Estimates, from a fitted model

# ML-estimated enthalpy of formation from the elements [eV/atom]; ML-estimated room-temperature thermal conductivity [W/(m K)]; ML-estimated highest phonon frequency [wavenumbers]; ML-estimated shear modulus [gigapascals]; ML-estimated polycrystalline Young's modulus [GPa]
Si2Ni21B6: -0.31, 22.1, 648, 84, 229
HfZr4SiO12: -3.71, 3.48, 861, 82, 218
Ca4Sn3O10: -2.69, 3.61, 719, 78, 197
Nb2GeBr6: -1.02, 1.59, 308, 13.7, 35.3
ErLu3: -0.12, 11.9, 137, 28.3, 70
NiSiO3: -2.38, 7.1, 1001, 79, 200
Ti2WS6: -1.19, 6.3, 403, 30.1, 72
Li8CoTeO8: -2.00, 2.48, 698, 55, 134
La0.02Co0.91Nd0.98Ni4.1 (P6/mmm, #191): -0.25, 28.5, 288, 58, 158
DyAs0.05Bi0.95: -1.07, 9.9, 138, 33.9, 83
Yb3Cr2Br15: -1.58, 0.84, 267, 8.4, 21.8
Cr3Ni: 0.04, 8.7, 305, 100, 262
CoCd: 0.12, 24.3, 234, 40.2, 109
Yb5Fe3: -0.03, 3.64, 200, 16.0, 41.3
SrAl (Pm-3m, #221): -0.23, 13.7, 255, 19.4, 47.0
NaReS4: -0.59, 2.20, 486, 10.5, 26.7
CsCa0.97Tm0.03Cl3: -2.67, 1.15, 273, 13.2, 32.5
Cd0.95Bi0.05O: -1.31, 4.15, 385, 44.5, 117
DyCo4Se: -0.44, 8.0, 297, 53, 145
Co2O3 (P-3m1, #164): -1.24, 20.3, 659, 99, 257
Sc5Mg3: -0.11, 17.1, 261, 29.3, 72
Mn2N2O: -0.71, 10.6, 870, 56, 140
LiSe2: -0.66, 1.65, 312, 18.2, 45.8
BeSnF4: -2.88, 1.46, 814, 14.8, 35.4